Surrogate-model predictions

{"formula": "elemental silicon", "case": "Sb_Si–Pd_Si", "xc": "surrogate HSE06", "remark": "shallow levels aren't counted", "transition level below conduction band (0/-1) [eV]": 0.13}
{"formula": "zinc-blende SiGe", "case": "V_Si–Se_Si, ordered alloy", "xc": "ML-predicted HSE06", "remark": "shallow levels aren't counted", "transition level below conduction band (0/-1) [eV]": 0.42}
{"formula": "alpha-aluminum(III) oxide", "sg": "R3̄c", "case": "Y_Al–P_Al", "xc": "ML-predicted HSE06", "remark": "shallow levels aren't counted", "transition level below conduction band (0/-2) [eV]": 2.07}
{"formula": "4H-SiC", "sg": "P63mc", "case": "Mg on C's site next to Sn on Si's site", "xc": "ML-HSE06", "remark": "shallow levels aren't counted", "transition level below conduction band (+1/0) [eV]": 2.14}
{"formula": "zircon-type hafnium(IV) silicate", "case": "V_Hf–Al_Si", "xc": "ML-predicted HSE06", "remark": "shallow levels aren't counted", "transition level below conduction band (-1/-3) [eV]": 5.19}
{"formula": "zinc-blende GaAs", "sg": "F-43m", "case": "F on As's site next to Hf on Ga's site", "xc": "ML-predicted HSE06", "remark": "shallow levels aren't counted", "transition level below conduction band (+3/+1) [eV]": 1.1}
{"formula": "germanium", "case": "Crᵢ–O_Ge", "xc": "ML-predicted HSE06", "remark": "shallow levels aren't counted", "transition level below conduction band (+2/+1) [eV]": 0.74}
{"formula": "CuAu-I ordered InGaAs2", "sg": "P-4m2", "case": "Mn on Ga's site next to Sc on In's site, an ordered alloy", "xc": "surrogate HSE06", "remark": "shallow levels aren't counted", "transition level below conduction band (0/-1) [eV]": 0.46}
{"formula": "β-gallium sesquioxide", "case": "P_Ga–C_O", "xc": "ML-HSE06", "remark": "shallow levels aren't counted", "transition level below conduction band (+6/+2) [eV]": 2.43}
{"formula": "aluminium arsenide", "case": "Oᵢ–Nᵢ", "xc": "ML-HSE06", "remark": "shallow levels aren't counted", "transition level below conduction band (0/-1) [eV]": 1.12}
{"formula": "gallium mononitride", "case": "V_Ga–Lu_Ga", "xc": "ML-estimated HSE06", "remark": "shallow levels aren't counted", "transition level below conduction band (-1/-2) [eV]": 1.38}
{"formula": "quartz (silicon(IV) oxide)", "sg": "P3₂21", "case": "Hᵢ–P_O", "xc": "surrogate HSE06", "remark": "shallow levels aren't counted", "transition level below conduction band (+3/+2) [eV]": 7.6}